Estimates, from a fitted model

For each compound: ML-estimated elastic constant C44 [gigapascals]; ML-estimated modulus of compression [GPa]
Pr3Ni29Si4B10 (P4/nmm) | 86, 190
MnAgPt₂ | 87, 170
Pt₀.₁₇Ir₀.₈₃ | 180, 340
Lu₂Zr₂O₇ | 93, 170
Au₀.₉Co₀.₁ | 44.4, 160
Mn₀.₄Fe₀.₆Si (P2₁3, #198) | 119, 180
Ga₁.₄₁Ni₂.₅₉ | 80, 170
Rh₁.₀₈Al₀.₁Ge₀.₉ (P2₁3, #198) | 64, 180
Cu0.82Au0.18 | 68, 150
PrGe₄Ga₈ (I4/mmm, #139) | 31.1, 71
Ti₀.₈₈V₀.₁₂ (Im-3m, #229) | 43.6, 100
Cu₂GaMn | 88, 110
NdSeF | 49.5, 90
PtSe | 23.6, 100
IrI₃ (P6₃/mcm, #193) | 12.9, 22
NaCdF₃ | 17.9, 57
MoH2O2 | 36.5, 68
TiZn₂C₂ | 77, 160
Zr₀.₀₆Hf₀.₉₄N₀.₉₄ | 154, 260
Cu0.9977Ag0.0023 (Fm-3m) | 77, 140
SbSF | 19.4, 26
Rb₂LiBiCl₆ (Fm-3m, #225) | 10.1, 21
Sm₀.₉₆Ce₀.₀₄ | 21.4, 37
TbHfCo | 35.8, 80